Q: What does ML-r2SCAN+U shifted to the HSE06 gap give for Mo5V(PO4)6 (P1)?
A: The predicted optical absorption onset relative to Eg is 0.064 eV.

Q: What does ML-r2SCAN+rVV10 give for amorphous La-Ti-Hf-O (cation ratio La:Ti:Hf = 66:23:11) (remark: a learned potential made the glass)?
A: The average nearest-neighbor bond length is 2.343 Å.

Task: estimate the ML-r2SCAN result for CaFe3B2 (#181).
Answer: interband contribution to ε2 at 2 eV 17.3

Q: What does ML-r2SCAN+U give for CaTi4O8 (P-1)?
A: The elastic stiffness C11 is 233 GPa.

Q: What does ML-r2SCAN shifted to the HSE06 gap give for KNa2PO4 (P213)?
A: The 589 nm refractive index is 1.52.

Q: What does ML-r2SCAN give for Li3BS3 (P21/m)?
A: The non-SOC r2SCAN band gap is 3.15 eV.

Task: estimate the ML-r2SCAN result for SrZn (P4/nmm).
Answer: atomization energy per atom 1.78 eV atom⁻¹

Task: estimate the ML-r2SCAN with spin–orbit coupling result for NaLiAl2Te4 (P-3m1).
Answer: spin-splitting parameter α of the conduction band 0.0000 eV Å

Task: estimate the ML-r2SCAN+rVV10 result for Hg3ZrSe2F6 (P21/c).
Answer: cohesive energy Ec including the spin-orbit interaction 3.81 eV atom⁻¹

Q: What does ML-r2SCAN+U and HSE06 give for MnFe3Mo4O16 (#109)?
A: The largest squared thickness coupling factor is 0.26 %.

Q: What does ML-r2SCAN give for CaCuPO (#129)?
A: The Fermi-level density of states g(EF) in the presence of SOC is 0.252 per eV per atom.

Q: What does ML-r2SCAN give for CaRhB (P4/nmm)?
A: The interband contribution to ε2 at 0.5 eV is 43.8.